crystal & space group & method & effective mass of electrons [m0] \\
\hline
cubic Sr₃ZrO₅ & No. 217 & ML-DFT-r2SCAN & 0.60 \\
K2C2O5 & P21/c & ML-DFT-r2SCAN & 0.88 \\
triclinic C₁₁H₁₃NO₃W & No. 2 & ML-r²SCAN+rVV10 & 7.4 \\
monoclinic KBeInCl₄ & No. 11 & ML-r²SCAN+rVV10 & 0.99 \\